# ML estimates (not simulated directly)

ML-DFT (r2SCAN) run on Ca8Hf (I4/mmm) finished: single-crystal elastic constant C66 = 6 GPa
ML-DFT (r2SCAN) run on CrAu14Sn (Amm2) finished: single-crystal elastic constant C66 = 20 GPa
ML-DFT (r2SCAN) run on Sc8RuRh2 (C2/m) finished: single-crystal elastic constant C66 = 26 GPa
ML-r2SCAN+U run on AgMn(PO4)2 (P-1) finished: single-crystal elastic constant C66 = 39 GPa
ML-DFT (r2SCAN) run on Pt4Cu5Zn (P4/m) finished: single-crystal elastic constant C66 = 77 GPa
ML-DFT (r2SCAN) run on Hf11Ir19 (Cmce) finished: single-crystal elastic constant C66 = 127 GPa
ML-DFT (r2SCAN) run on Hf3ZrFe3Pt9 (P4mm) finished: single-crystal elastic constant C66 = 120 GPa
ML-DFT (r2SCAN) run on BaCuGa6 (P4/mmm) finished: single-crystal elastic constant C66 = 35 GPa